Estimates for ideal, clean interfaces

crystal; functional; remark; ideal work of separation (W_sep) [J m-2]
tetragonal Hf₅Te₄(110)/TaN(101̄0) (P6̄m2) stack; ML-predicted r²SCAN+rVV10; -; 1.55
Pm-3m HfIr3(110) on I-42d MgGeAs2(100); ML-predicted r²SCAN+rVV10; this method failed a lab check: work of separation; 3.37